Output of a DFT surrogate

With ML-DFT-r2SCAN, we obtain for La4VGe7BiPt7 (Pm) a largest local spin moment inside an integration sphere of 1.99 μB.

With ML-r2SCAN+U, we obtain for Fr3Ni2F7 (I4/mmm) a largest local spin moment inside an integration sphere of 1.78 μB.

Calculations on the calcium cobalt ruthenium oxide Ca2CoRuO6 (No. 12) with ML-r2SCAN+U yield a largest local spin moment inside an integration sphere of 2.69 μB.

Calculations on the calcium vanadium oxide CaVO3 (No. 2) with ML-r2SCAN+U yield a largest local spin moment inside an integration sphere of 0.75 μB.

With ML-DFT-r2SCAN, we obtain for Ni2OsAl intermetallic (No. 123) a largest local spin moment inside an integration sphere of 0.47 μB.

With ML-r2SCAN+rVV10, we obtain for LiVTe3Se5 (No. 146) a largest local spin moment inside an integration sphere of 1.70 μB.

Calculations on HfCo3Mo2 (P-3m1) with ML-DFT-r2SCAN yield a largest local spin moment inside an integration sphere of 1.57 μB.

Calculations on the strontium cobalt zinc nitride Sr2CoZnN (No. 123) with ML-DFT-r2SCAN yield a largest local spin moment inside an integration sphere of 1.26 μB.